Predictions of a model fitted to DFT for materials that may not exist:

Calculations on interstitial H in CaYO(BiO3) (Ccc2) (in the growth that favours it most) with ML-r2SCAN with HSE06 band edges (remark: further charges may be stable) yield a defect formation energy at mid-gap of 0.51 eV.
Calculations on a vacant oxygen site (VO) in HfTiSO₇ (P2₁/c) (Δμ at the growth limit of lowest defect ΔH_f) with ML-r2SCAN with HSE06 band edges (remark: further charges may be stable) yield a defect formation energy at mid-gap of 1.03 eV.
With ML-r2SCAN with HSE06 band edges, we obtain for a carbon-on-germanium substitution (CGe) in dimagnesium germanide (Mg₂Ge) (Fm3̄m) (Δμ at the growth limit of lowest defect ΔH_f) (remark: further charges may be stable) a defect formation energy at mid-gap of 1.79 eV.
Calculations on an aluminum-on-silicon substitution (AlSi) in Sc₄SiO₈ (Cc) (Δμ at the growth limit of lowest defect ΔH_f) with ML-r2SCAN with HSE06 band edges (remark: further charges may be stable) yield a defect formation energy at mid-gap of -0.44 eV.
With ML-r2SCAN+rVV10 with HSE06 band edges, we obtain for a gallium interstitial (Gaᵢ) in LaGaSb₂ (I4̄2d) (Δμ at the growth limit of lowest defect ΔH_f) (remark: further charges may be stable) a defect formation energy at mid-gap of 1.41 eV.
Calculations on La on Ba's site in BaYLiTe3 (Cmcm) (in the growth that favours it most) with ML-r2SCAN+rVV10 with HSE06 band edges (remark: further charges may be stable) yield a defect formation energy at mid-gap of -0.42 eV.
With ML-r2SCAN+rVV10 with HSE06 band edges, we obtain for interstitial Cd in ZnCd2Te3 (Cmc21) (in the growth that favours it most) (remark: further charges may be stable) a defect formation energy at mid-gap of 1.59 eV.
With ML-r2SCAN+rVV10 with HSE06 band edges, we obtain for a nitrogen-on-selenium substitution (NSe) in InSiSe₃ (P3̄1m) (Δμ at the growth limit of lowest defect ΔH_f) (remark: further charges may be stable) a defect formation energy at mid-gap of 3.08 eV.
With ML-r2SCAN+rVV10 with HSE06 band edges, we obtain for Cd vacancy in Cd7ZnS8 (F-43m) (in the growth that favours it most) (remark: further charges may be stable) a defect formation energy at mid-gap of 2.08 eV.
With ML-r2SCAN with HSE06 band edges, we obtain for a fluorine-on-tellurium substitution (FTe) in tellurium(IV) oxide (TeO₂) (Fdd2) (Δμ at the growth limit of lowest defect ΔH_f) (remark: further charges may be stable) a defect formation energy at mid-gap of 2.44 eV.
With an ML model of the study of a defect (r2SCAN+rVV10, against HSE06's band edges), we obtain for a chlorine interstitial defect (Clᵢ) in BaAg₂SiTe₄ (I222) (remark: further charges may be stable) a defect formation energy for a midgap Fermi level, minimized over the allowed atomic chemical potentials of 1.14 eV.
With ML-r2SCAN with HSE06 band edges, we obtain for a beryllium interstitial defect (Beᵢ) in calcium hafnium sulfide (CaHfS₃) (Pnma) (Δμ at the growth limit of lowest defect ΔH_f) (remark: further charges may be stable) a defect formation energy at mid-gap of 0.10 eV.
Calculations on a selenium interstitial (Seᵢ) in tungsten sulfide selenide (WSeS) (R3m) (Δμ at the growth limit of lowest defect ΔH_f) with ML-r2SCAN+rVV10 with HSE06 band edges (remark: further charges may be stable) yield a defect formation energy at mid-gap of 3.95 eV.
Calculations on a silicon-on-gallium substitution (SiGa) in gallium mononitride (GaN) (P6₃mc) with an ML model of the study of a defect (r2SCAN, against HSE06's band edges) (remark: further charges may be stable) yield a defect formation energy for a midgap Fermi level, minimized over the allowed atomic chemical potentials of -0.62 eV.
Calculations on a tungsten interstitial (Wᵢ) in Cs₄WO₅ (P1̄) (Δμ at the growth limit of lowest defect ΔH_f) with ML-r2SCAN with HSE06 band edges (remark: further charges may be stable) yield a defect formation energy at mid-gap of 3.43 eV.
Calculations on a Pr-for-Cu substitution in orthorhombic CuMgP (Pnma) (in the growth regime where the defect forms most readily) with ML-r2SCAN with HSE06 band edges (remark: further charges may be stable) yield a defect formation energy at mid-gap of 5.26 eV.